## amorphous Zr₀.₈₅Al₀.₁Ta₀.₀₅O₁.₉₈
ML-r2SCAN with HSE06's shift results
remark: a learned potential made the glass; this method failed a lab check
estimated Tauc gap: 5.1 eV

## Pt₃Sn(111) on a sodium chloride (110) substrate
ML-r2SCAN+rVV10 with HSE06 band edges results
electron barrier: 3.4 eV

## InO₆Y₃ [No. 143]
ML-HSE06, on the structure from r2SCAN+U results
electronic permittivity: 3.8

## C₁₀H₁₈O₂ [No. 5]
ML-r2SCAN+rVV10 results
hole mass: 9 m_e

## Na2Cu(SO4)2·2H2O [P21/c], (100) surface, from the bulk band edges
ML-hybrid DFT (HSE06) results
ionization potential: 8.1 eV

## Co₉Cu₆DyFe₃Tb [No. 121]
ML-DFT (r2SCAN) results
remark: 4f levels left out
estimated band gap: 0.0 eV

## amorphous Si₀.₅Al₀.₄₅Ti₀.₀₅O₁.₇₈
ML-DFT (r2SCAN) results
remark: a learned potential made the glass
formation energy: -3.0 eV/atom

## CO₉Rb₂Si₃ [No. 6]
ML-hybrid DFT (HSE06) results
electronic permittivity: 2.3

## Au with Cr in solid solution (650 K)
ML-DFT (r2SCAN) results
free energy of segregation to grain boundaries: -0.1 eV

## F₂₆MgNp₃Rb₃ [No. 9]
ML-DFT (r2SCAN) results
formation energy: -3.1 eV/atom

## amorphous Ge25S65Se10
ML-DFT (r2SCAN) results
remark: a learned potential made the glass
static dielectric constant: 5.7

## Ba₃Li₂O₆Ra₃Zr₉ [No. 8]
ML-DFT (r2SCAN) results
formation energy: -1.5 eV/atom